Estimates, from a fitted model

Columns: ML-estimated forbidden gap [eV]; ML-estimated total thermal conductivity [W/(m K)]; ML-estimated Debye temperature [K]; ML-estimated compression modulus [GPa]
K₃TiCu₇SiO₈ | 2.1 1.09 327 73
N₆H₃CaSe₂ | 3.4 1.91 269 22.2
Eu₃Mn₂SiGeO₅ | 1.2 1.75 335 94
GaAs₀.₉Sb₀.₁ | 1.1 13.8 333 72
Ba₃InN₃ | 1.0 1.46 223 47.3
Y₃KGeSe₇ | 2.1 0.85 232 47.3
Rb₂TeF₆ | 5.0 0.81 190 19.2
CsYTi₂O₆ | 3.4 1.93 454 115
SrCu₂(PS₃)₂ | 2.8 0.90 273 43.3
MnSbAsO₅ | 3.0 2.18 315 48.1
Si₀.₉₆Ge₀.₀₄Te | 1.0 2.33 229 32.9
Zn₀.₆₅Co₀.₃₅O | 3.0 7.3 429 148
CeAg₂P₂S₇ | 2.1 0.74 226 35.6
Nd₄Ge₃Se₀.₈S₁₁.₂ | 2.4 1.02 275 55
CsLaSiTe₄ | 1.9 0.62 131 16.0
Rb₀.₂TcH₃.₈NO₄ | 3.6 1.89 292 18.1
tetragonal MgSi₀.₉₇Ge₀.₀₃P₂ (I4̄2d) | 2.2 15.7 439 81
GdErW2O9 | 4.2 2.78 351 135
Eu₂NdTaO₆ | 1.9 2.05 356 129
RbFeI₃ | 2.4 0.66 116 14.3
Ge₀.₃₈Sn₀.₆₂Bi₄Te₇ | 0.19 0.76 152 35.3
Ga4NaSe8Y | 2.5 0.96 214 36.3
TlBiS₃ | 1.1 0.68 167 32.7
Rb2SrTm2MoO8 | 3.1 1.28 325 81